# Output of a DFT surrogate for materials that may not exist (not first-principles results)

ML-HSE06 + SOC run on In0.5Al0.5As/In0.4375Al0.5Ga0.0625As on InSb(110) (remark: this method failed a lab check) finished: barrier height for holes going from In0.5Al0.5As to In0.4375Al0.5Ga0.0625As = -0.03 eV
ML-HSE06 + SOC run on junction between Si0.6875Ge0.25Sn0.0625 and germanium on a (001) Ge substrate (remark: this method failed a lab check) finished: barrier height for holes going from Si0.6875Ge0.25Sn0.0625 to Ge = -0.35 eV
ML-HSE06 + SOC run on junction between indium arsenide and GaAs0.3125Sb0.6875 on a (001) GaSb substrate (remark: this method failed a lab check) finished: barrier height for holes going from InAs to GaAs0.3125Sb0.6875 = -0.51 eV
ML-HSE06 + SOC run on junction between GaAs0.8125P0.1875 and In0.5Al0.5As on a (001) InP substrate (remark: this method failed a lab check) finished: barrier height for holes going from GaAs0.8125P0.1875 to In0.5Al0.5As = 0.42 eV